Rough figures, taken from calculations and perturbed at random

Task: estimate the approximate HSE06 result for Ga on Al's site next to Si on Al's site in α-Al2O3.
Answer: binding energy (positive if they attract) (Fermi level at the valence band's top) 0.03 eV

Q: What does approximate HSE06 give for H at an interstitial site immediately neighbouring an interstitial C atom in silicon?
A: The binding energy evaluated at the valence band's top is 1.89 eV.

Q: What does approximate HSE06 give for the C_O-Sr_Hf pair in polar orthorhombic HfO2?
A: The stabilization energy of the pair in C_O(+2) + Sr_Hf(-2) → C_O–Sr_Hf(0) is 1.6 eV.

Task: estimate the approximate HSE06 result for the V_B-V_N complex in BN (F-43m).
Answer: +2/+1 ionization level above the VBM 1.15 eV

Q: What does approximate HSE06 give for a complex of a Ga_Si substitution and Sn replacing a Si atom in quartz (SiO2) (P3221)?
A: The neutral complex dissociation energy is 0.22 eV.

Q: What does approximate HSE06 give for P substituting for Si and an interstitial H atom side by side in 4H-SiC?
A: The binding energy for E_F pinned at the conduction band's bottom is 0.13 eV.

Q: What does approximate HSE06 give for the Ge_Zr-N_O pair in monoclinic ZrO2 (remark: Ge_Zr–N_O(+5) has rearranged away from the named sites)?
A: The binding energy (positive if they attract) (Ge_Zr(0) + N_O(+5) → Ge_Zr–N_O(+5)) is 1.76 eV.

Task: estimate the approximate HSE06 result for a nearest-neighbor pair of a H_i interstitial and Mo in place of one In atom in bixbyite In2O3.
Answer: thermodynamic +4/+3 level above the valence band 1.3 eV

Task: estimate the approximate HSE06 result for migration of interstitial Cr in GaAs (F-43m) (zinc-blende, charge +1, unpaired electrons: 5).
Answer: rate-limiting migration barrier (in all three dimensions) 0.72 eV

Q: What does approximate HSE06 give for the first-neighbour pair formed by substitutional Ca on the Y site and the Ca-on-Y substitution in bixbyite Y2O3 (remark: the host may rearrange around Ca_Y–Ca_Y(+1); the host may rearrange around Ca_Y(+1))?
A: The binding energy (positive if they attract) (Ca_Y(0) + Ca_Y(+1) → Ca_Y–Ca_Y(+1)) is 0.45 eV.

Task: estimate the approximate HSE06 result for Li on Ga's site next to S on O's site in β-Ga2O3 (C2/m).
Answer: energy of the +2/0 transition above the valence band top 2.82 eV

Q: What does approximate HSE06 give for the Al-on-Mg substitution in the first coordination shell of substitutional Ti on the Mg site in rock-salt MgO?
A: The fixed-charge binding energy for Al_Mg(+1) + Ti_Mg(0) → Al_Mg–Ti_Mg(+1) is 0.04 eV.

Task: estimate the approximate HSE06 result for Ti on Hf's site next to Y on Hf's site in zircon-type HfSiO4.
Answer: transition level for -1/-2 relative to the VBM 4.72 eV

Task: estimate the approximate HSE06 result for a nearest-neighbor pair of Sc replacing a Hf atom and Sc on the Hf site in Hf0.5Zr0.5O2 in hafnia's polar orthorhombic form, with Hf and Zr in alternate (001) planes.
Answer: energy of the 0/-2 transition above the valence band top 1.25 eV

Task: estimate the approximate r2SCAN result for the 0 state of mobile interstitial Ag in diamond (unpaired electrons: 3) (remark: If the spin changes on the way, to 1 unpaired electrons, the barrier in r2SCAN could be as low as 4.51 eV; If the spin changes on the way, to 1 unpaired electrons, the barrier in HSE06 could be as low as 4.36 eV).
Answer: hopping barrier for long-range diffusion (in all three dimensions) 6.38 eV

Task: estimate the approximate HSE06 result for the Ga_Al-V_N complex in wurtzite AlN.
Answer: ε(+2/+1) measured down from the conduction band edge 4.84 eV

Q: What does approximate r2SCAN give for S(i) [+2] in SrTiO3 (tetragonal)?
A: The migration barrier (in all three dimensions) is 1.36 eV.